compound & symmetry & theory & remark & result \\
\hline
amorphous Fe82Hf10Nb8 oxide & - & ML-r2SCAN+rVV10 & a learned potential made the glass & density 5.8 g/cm³ \\
Ti$_{4}$RuGa & C2/c, #15 & ML-r2SCAN & - & plasma frequency 2.1 eV \\